| crystal | symmetry | case | theory | remark | ionisation energy [eV] |
|---|---|---|---|---|---|
| RhSi3P3 | P21 | (102) surface, from the bulk band edges | ML-DFT-HSE06 | - | 5.88 |
| HoInO₃ (010) surface | Pnma | from the bulk band edges | ML-DFT-r2SCAN | 4f levels left out | 6.32 |
| AgHg₂InS₄ (010) surface | Cm | from the bulk band edges | ML-DFT-HSE06 | - | 6.02 |
| ClO₈Pb₂Se₂Ta (001) surface | P2₁ | from the bulk band edges | ML-DFT-r2SCAN | - | 7.02 |